1. tetragonal TaFe2C (I4/mmm, no. 139): ML-r2SCAN estimated band gap E_g 0.0 eV
2. PbZr0.25Sn0.75O3/SrSnO3, strained to KNbO3 (001): an ML model of a dielectric-dependent hybrid + spin-orbit coupling (remark: this method failed a lab check) conduction band step from PbZr0.25Sn0.75O3 to SrSnO3 0.0 eV
3. CuPd(110) on MgO(110) (rock salt structure): ML-r2SCAN+rVV10 with HSE06 band edges Schottky barrier to the conduction band 3.5 eV
4. orthorhombic CaGa2Te4 (Fddd, no. 70), Te self-interstitial, in the growth that favours it most: ML-r2SCAN with HSE06 band edges (remark: further charges may be stable) defect formation energy E^f for a mid-gap Fermi level 1.2 eV
5. orthorhombic TiAlGe(100) surface (Cmmm, no. 65): ML-PBEsol work function 4.3 eV
6. orthorhombic Ba3SiTe5 (Pnma, no. 62): ML-r2SCAN and r2SCAN+rVV10 electronic dielectric constant 6.9
7. Nb3Pb on an InGaAs2(001) substrate: ML-r2SCAN specific interfacial energy 0.2 J m-2
8. largely disordered Pb3Ni/a-Al2O3 stack: ML-r2SCAN (remark: a learned potential made the glass; this method failed a lab check) effective work function 4.0 eV